# Values estimated by a neural network for materials that may not exist (not calculations)

ML-r2SCAN run on Ba4La2Ni6O13 (Fmmm), neutral O vacancy, O-rich finished: E_f = 3.6 eV
ML-r2SCAN run on tetragonal LaPdGeN (P4/nmm, no. 129) finished: estimated band gap = 0.0 eV